Formula; Symmetry; System; Theory; Remark; Result
strontium molybdate(VI) (SrMoO4); No. 14; temperature: 300; ML-r2SCAN meta-GGA; -; mean lattice thermal conductivity with one isotope of each element at 300 K by the Boltzmann equation in r2SCAN 0.90 W/(m K)
LaZn4 contact to cadmium selenide (10-10); -; -; ML-r2SCAN with HSE06 band edges; this method failed a lab check; electron barrier -0.35 eV